Crystal & Symmetry & Method & Phonon free energy F$_{ph}$(600 K) [meV per atom] \\
\hline
Cd$_2$TaN$_3$ & P3$_1$12, No. 151 & ML-r2SCAN & -86 \\